Neural-network predictions (not calculations).

[ML-r²SCAN] Cu14GaSi [Amm2]: states at Fermi level = 0.29 per eV per atom
[ML-r²SCAN] KNa2Hf2Ir4Rh2 [P4/mmm]: states at Fermi level = 0.52 per eV per atom
[ML-r²SCAN+rVV10] ordered ScTe0.5S0.5 [I41/amd]: states at Fermi level = 0.47 per eV per atom
[ML-r²SCAN+rVV10] Y5Bi4Te [P212121]: states at Fermi level = 0.25 per eV per atom